Surrogate-model predictions

surrogate DFT-r2SCAN gives Fe migration by the vacancy mechanism in SiC in F-43m (3C, on C's site, paired with a vacancy of C, charge +1) a migration barrier of 5.63 eV.
ML-DFT-HSE06 gives the $\mathrm{O_{i}}$-$\mathrm{Sc_{B}}$ associate in BN in F-43m an E$_b$ ($\mathrm{Sc_{B}}$ (q = 0) + $\mathrm{O_{i}}$ (q = -2) -> ($\mathrm{Sc_{B}}$-$\mathrm{O_{i}}$) (q = -2), energy cost of separating the pair) of 1.53 eV.